Task: estimate the ML-DFT (r2SCAN) result for Ca4Sc16Ni9Pt9 (P3).
Answer: room-temperature resistivity 67 μΩ cm

Q: What does ML-DFT (r2SCAN) give for Th4Ti3B16W9 (Pmm2, #25)?
A: The room-temperature resistivity is 33 μΩ cm.